The numbers that follow are not calculations or measurements: all are machine-learned estimates of what the specified method would give. Some random noise has been added.

The binding energy (neutral pair relative to its separate neutral parts, positive if bound) for the Ti interstitial immediately neighbouring an interstitial W atom in Si, according to estimated HSE06, is 0.6 eV.
Here the binding energy (separated minus paired, all defects neutral) for Pt on the Ge sublattice paired with a single Pt interstitial at nearest-neighbour distance in SiGe (F-43m) is given by estimated HSE06 as 1.5 eV.
If estimated HSE06 is used for the 1NN complex of one In atom in place of a host Si atom with a single F interstitial in SiGe, ordered as zinc blende (the real alloy is random), the resulting neutral-pair binding energy is 0.95 eV.
Our estimated HSE06 estimate of the defect-pair binding energy for the first-neighbour pair formed by W on the Ge sublattice and Ru at an interstitial site in SiGe, ordered as zinc blende (the real alloy is random) (remark: all defects neutral) is about 2.3 eV.
[estimated HSE06] The pair binding energy (neutral charge states, negative if unbound) for a defect pair in silicon with Mg occupying one Si site next to Zr occupying one Si site is 1.9 eV.
Property: neutral-pair binding energy; system: one Cu atom in place of a host Si atom adjacent to a single Hf interstitial in SiGe (F-43m); estimated HSE06 value: 2.3 eV.
For the interstitial binding energy (relative to the existing neutral cluster and a distant neutral interstitial, positive if bound) for one F atom in an interstitial position trapped by the vacancy-centred Mg4V cluster in germanium, the estimated HSE06 value is 4.6 eV.
We consider an interstitial Hf atom adjacent to the Li interstitial in SiGe, for which the estimated HSE06 pair binding strength (energy by which the neutral pair lies below its separate neutral constituents) is 1.14 eV.
When the vacancy-centred As4V cluster in silicon with Ti at an interstitial site attached (remark: all defects neutral) is treated with estimated HSE06, the stepwise interstitial binding energy is about 1.75 eV.
Estimated HSE06 | the first-neighbour pair formed by an extra N atom between lattice sites and one Sb atom in place of a host Ge atom in Ge (Fd-3m) (remark: all defects neutral) | pairwise binding energy | 1.1 eV
This section concerns germanium containing an extra Ti atom between lattice sites attached to the dopant-decorated vacancy GaV, whose trapping energy (energy released when the neutral cluster binds one more neutral interstitial) in estimated HSE06 is 2.49 eV.
Modelling a single Pt interstitial trapped by a vacant site bordered by one Ga in substitutional positions in germanium (remark: all defects neutral) with estimated HSE06, one finds that the interstitial-to-cluster binding energy is 4.0 eV.
With exchange and correlation described by estimated HSE06, the vacancy-dopant cluster binding energy (amount by which the neutral cluster lies below all its isolated neutral parts) for the vacancy-centred BiB2V cluster in germanium is 1.63 eV.
The value we adopt for the estimated HSE06 pair stabilization energy (energy saved by combining two neutral defects into a neutral complex) of a defect pair in SiGe with Hf at an interstitial site next to Sr at a site normally held by Si is 2.79 eV.
